Estimates, from a fitted model

# ML-estimated formation enthalpy [eV atom⁻¹]; ML-estimated mean atomic volume [Å³]; ML-estimated Debye temperature [K]; ML-estimated melting point T_m [K]
Na3AlO2 | -1.70 16.25 402 1071
NaZn₂ | -0.06 19.29 258 699
Cu₀.₀₅Ag₀.₉₅I | -0.32 33.3 105 723
Ti0.0571Nb0.8949B2 | -0.76 8.97 871 3267
Pt₃S₄ | -0.37 17.94 257 1391
B₂Ir₃Zr | -0.63 12.59 414 2416
PrSi6 | -0.20 19.73 452 1255
LiNi₂ | -0.06 11.95 416 1274